Y2AgAs4 (P-4m2) / ML-r2SCAN+rVV10 / elastic constant (C66): 52 GPa
trigonal In2Zr3MgHf (P-31m, no. 162) / ML-DFT-r2SCAN / elastic constant (C44): 43 GPa